Estimates for ideal, clean interfaces

Ca<sub>2</sub>Ga<sub>2</sub>O<sub>5</sub> (010) [Ima2]/TeO<sub>3</sub> (01-12) [R-3c] interface
functional: ML-estimated r2SCAN+rVV10
work of separation: 2.2 J m⁻²

ScAlN<sub>2</sub> (010) [Pmc2<sub>1</sub>] [wurtzite (10-10)]/MgV<sub>2</sub>O<sub>6</sub> (001) [C2/m] interface
functional: ML-estimated r2SCAN+rVV10
work of separation: 1.91 J m⁻²

MgCu<sub>2</sub> (100) [Fd-3m]/Ca<sub>4</sub>Bi<sub>2</sub>O (001) [I4/mmm] interface
functional: ML-estimated r2SCAN+rVV10
remark: this method failed a lab check: work of separation
work of separation: 1.61 J m⁻²

Fe (111) [Im-3m]/NbP (001) [I4<sub>1</sub>md] interface
functional: ML-estimated r2SCAN+rVV10
work of separation: 4.71 J m⁻²